{"compound": "NaInSnSe4", "space_group": "I-4, #82", "method": "ML-DD-r2SCANH with spin-orbit coupling", "predicted bandgap [eV]": 2.90}
{"compound": "Sr6Ga2Ni10Ge3S21", "space_group": "P1, #1", "method": "ML-hybrid DFT (HSE06)", "predicted bandgap [eV]": 1.66}
{"compound": "Na4Zn3S5", "space_group": "Pnma, #62", "method": "ML-hybrid DFT (HSE06)", "predicted bandgap [eV]": 3.25}
{"compound": "YAg6O8Cl", "space_group": "Fm-3m", "method": "ML-hybrid DFT (HSE06)", "predicted bandgap [eV]": 0.00}
{"compound": "C5H8Cu2N4", "space_group": "Pna21", "method": "ML-hybrid DFT (HSE06)", "predicted bandgap [eV]": 3.81}
{"compound": "La3GeS2", "space_group": "C2/c, #15", "method": "ML-hybrid DFT (HSE06)", "predicted bandgap [eV]": 0.00}
{"compound": "MgGaMo(PO4)3", "space_group": "R3c, #161", "method": "ML-hybrid DFT (HSE06)", "predicted bandgap [eV]": 1.93}
{"compound": "Ba4ZrTi3O12", "space_group": "R3m, #160", "method": "ML-hybrid DFT (HSE06)", "predicted bandgap [eV]": 4.06}
{"compound": "In2AsSe", "space_group": "P-3m1, #164", "method": "ML-G0W0 with spin-orbit coupling", "predicted bandgap [eV]": 0.78}
{"compound": "K2MoF5", "space_group": "C2/c, #15", "method": "ML-hybrid DFT (HSE06)", "predicted bandgap [eV]": 3.84}
{"compound": "GaSnO(BO3)", "space_group": "Pnma, #62", "method": "ML-hybrid DFT (HSE06)", "predicted bandgap [eV]": 3.74}
{"compound": "Sr2MgNiSn6", "space_group": "P-3m1, #164", "method": "ML-hybrid DFT (HSE06)", "predicted bandgap [eV]": 0.00}